Estimated by a model fitted to DFT

ML-estimated r2SCAN+rVV10 predicts that Re(0001) on Hf-ended HfB2(0001) (aluminium diboride structure) (remark: this method has passed no lab check, and failed one on pairs that react) has a reversible work per unit area to separate the interface into two free surfaces of 5.25 J/m².
ML-estimated r2SCAN+rVV10 gives V6Si5(010)/Ti3Al(10-10) a work per unit area to separate the interface into two free surfaces of 4.47 J/m².
ML-estimated r2SCAN+rVV10 predicts that TmIn3(110)/Mg(0001) has a work per unit area to separate the interface into two free surfaces of 1.39 J/m².
ML-estimated r2SCAN+rVV10 predicts that Cu2SnTe3(121)/IrO2(100) has a work per unit area to separate the interface into two free surfaces of 1.2 J/m².